At the ML-r2SCAN+rVV10, without spin-orbit coupling, averaged at 300 K, over all directions level, BaSc2Te4 in Cmcm shows a mean hole mass of 0.5 mₑ.